Approximate values: calculated results with some random noise added.

The short answer is that the approximate HSE06 change in the band discontinuities ΔE_v and ΔE_c (AlN minus GaN) for H as an interstitial at the interface of AlN on GaN(0001) (2.85×10¹⁴ per cm²) is about -0.18 eV.
The grain boundary segregation energy per defect for a Mo Σ3(111) grain boundary with a vacancy at the loose site, according to approximate r2SCAN (VASP, on a learned potential's structure, cutoff ev: 450, mesh ang: 32, semicore: True), is -3.08 eV.
The short answer is that the approximate r2SCAN energy of transfer from bulk Si₀.₇₅Ge₀.₂₅ to bulk silicon for substitutional Ga on Ge or Si sites at the Si/Si₀.₇₅Ge₀.₂₅(001) heterointerface (1.66×10¹⁴ per cm²) (remark: the alloy is an ordered stand-in) is about 0.19 eV.
The energy barrier for three-dimensional migration that approximate HSE06 assigns to diffusion of interstitial calcium in rhombohedral lithium tantalate (LiTaO₃) (R3c, No. 161, rhombohedral, q = +2) (remark: In r2SCAN the search met a form with two or more host atoms on other elements' sites, 3.2 eV under the path's top) is about 4.22 eV.
In the case of In(101) bonded to Re-ended ReB₂(0001), the W_sep from approximate r2SCAN+rVV10 is about 2.76 J/m^2.
In this work, the E_bind (isolated defects minus complex) for Fermi energy at the conduction band edge for scandium incorporated on the titanium sublattice neighboring hydrogen at an interstitial site in tetragonal STO (remark: sensitive to the host's soft mode; the perfect host can distort, which the reference lacks) at the approximate HSE06 level is 0.01 eV.
Here the energy for As-site substitution in the In₀.₅Al₀.₅As interior with respect to the main interfacial site for Se substituting for As at the In₀.₅Al₀.₅As/In₀.₅Ga₀.₅As(001) heterointerface (1.44×10¹⁴ per cm²) is given by approximate r2SCAN as 0.1 eV.
According to approximate r2SCAN, the E_seg (from bulk Ge) for Se in place of Ge or Si at the interface of Si0.5Ge0.5 on Ge(001) (0.78×10¹⁴ per cm²) (remark: the alloy is an ordered stand-in) equals about -0.1 eV.
Modelling the PdCoO₂(0001)/V₂AlC(0001) interface with approximate r2SCAN+rVV10, one finds that the W_sep is about 6.76 J/m^2.
Property: E_bind (isolated defects minus complex) for (S_{P}–Te_{P}) (q = +2) formed from S_{P} (q = +1) + Te_{P} (q = +1); system: sulfur incorporated on the phosphorus sublattice neighboring tellurium incorporated on the phosphorus sublattice in cubic gallium phosphide; approximate r2SCAN value: -0.6 eV.
Using approximate HSE06, we find that the energy difference ΔE for Ge-site substitution in the first Ge atomic layer, measured from the main interface site for Sn in place of Ge or Si at the interface of Ge on Si0.25Ge0.75(001) (1.59×10¹⁴ per cm²) (remark: the alloy is an ordered stand-in) is about 0.05 eV.
In the approximate r2SCAN description of V_{Ni}-mediated Ta_{Ni} diffusion in cubic nickel (Ni) (Fm3̄m, No. 225, fcc), the highest saddle-point energy for solute jumps is about 0.90 eV.
The approximate r2SCAN+rVV10 with HSE06 band edges result for the conduction band offset (film relative to the substrate) of CaS(100) on a FeGa₃(001) substrate is about 1.3 eV.
Note on V_{O}-mediated F_{O} diffusion in monoclinic gallium(III) oxide (Ga₂O₃) (C2/m, No. 12, β-phase, q = +3) (remark: The guest and the vacancy have formal charges of one sign, so they may repel, and be kept together only by the definition): E_mig along [0 1 0] with approximate r2SCAN is 1.48 eV.
Here the metastable E_c − ε(0/−1) for Mg on Al's site next to Mg on Al's site in rhombohedral LaAlO3 (R-3c) (remark: the host may rearrange around Mg_Al–Mg_Al(0)) is given by approximate HSE06 as about 4.67 eV.
